Predictions of a model fitted to DFT for known or invented materials (not first-principles results):

When YRuNiSi₂ (No. 74) is calculated with ML-r²SCAN, the shear modulus is 99 GPa.
When Rb₃Sc₂TlTe₆O₁₈ (No. 2) is calculated with ML-r²SCAN, the shear modulus is 22 GPa.
When Sc₂UNiAg₂Al₃ (No. 38) is calculated with ML-r²SCAN, the shear modulus is 44 GPa.
We ran ML-r²SCAN+rVV10 on PbInBr3 (P21/m) and found that its shear modulus is 6 GPa.